{"compound": "TiMn10Zn4Si5", "space_group": "I4/m", "method": "ML-r²SCAN", "heat of formation [eV per atom]": -0.23}
{"compound": "Lu3Ir3Ga8", "space_group": "Immm", "method": "ML-r²SCAN", "heat of formation [eV per atom]": -0.70}